Mo3Te5 (Cm, monoclinic)
functional: ML-r2SCAN, quasi-harmonic to first order
r²SCAN orientation-averaged coefficient of linear thermal expansion at 300 K: 10.7 10⁻⁶/K

ZrO2(001) [P42/nmc]/RuSi(100) [P213] heterojunction
functional: ML-r2SCAN+rVV10 with HSE06 band edges
valence band offset ΔE_v (positive if lower in RuSi): -4.04 eV

Na4HfS4 (P-1)
functional: ML-DFT (r2SCAN)
m_e*: 0.84 m_0

Cs2AuCl (Cmcm)
functional: ML-DFT (r2SCAN)
ε_elec from r2SCAN: 4.64

Bi(0001)/SnSe2 monolayer
functional: ML-r2SCAN+rVV10
work per unit area to rigidly separate the interface: 0.37 J m-2

NaNbO3/YAl0.5Sc0.5O3 on KNbO3(001)
functional: an ML model of a dielectric-dependent hybrid+SOC
remark: this method failed a lab check
valence band offset ΔE_v (positive if lower in YAl0.5Sc0.5O3): 0.20 eV

Au3SnZn2 (Immm, orthorhombic)
functional: ML-DFT (r2SCAN)
intraband plasma frequency: 7.23 eV

AlAu2Zr3 (P4/mmm, tetragonal), neutral vacant aluminum site (Va_Al), Al-rich growth conditions
functional: ML-DFT (r2SCAN)
E_f: 2.56 eV

AlAs/Al0.5Ga0.5As0.9375Sb0.0625 heterojunction, coherently strained to (110)-oriented AlAs0.625Sb0.375
functional: ML-HSE06+SOC
remark: this method failed a lab check
conduction band offset ΔE_c (positive if lower in AlAs): -0.12 eV

Ba2B2O5 (Immm)
functional: ML-r2SCANh
estimated VBM–CBM gap: 4.87 eV

Bi2SSb (P4/nmm, tetragonal)
functional: ML-r2SCAN+rVV10
ΔH_f: -0.07 eV atom⁻¹

β-Al0.25In0.25Ga1.5O3/β-(AlxGa1−x)2O3 (x = 0.75) heterojunction, coherently strained to (−201)-oriented β-Al1.5Ga0.5O3
functional: an ML model of a dielectric-dependent hybrid+SOC
remark: this method failed a lab check
conduction band offset ΔE_c (positive if lower in β-Al0.25In0.25Ga1.5O3): 1.29 eV

RhTe2/ZrS2 monolayer
functional: ML-r2SCAN+rVV10
work per unit area to rigidly separate the interface: 0.28 J m-2

La6N5 (P-6m2)
functional: ML-DFT (r2SCAN)
electrical resistivity at 300 K: 95 uOhm cm

Cs2ZnPb (Cmcm)
functional: ML-DFT (r2SCAN)
optical dielectric constant: 9.4

β-Al0.25In0.25Ga1.5O3/β-In0.25Ga1.75O3 on β-Al0.5In0.25Ga1.25O3(010)
functional: an ML model of a dielectric-dependent hybrid+SOC
remark: this method failed a lab check
valence band offset ΔE_v (positive if lower in β-In0.25Ga1.75O3): 0.05 eV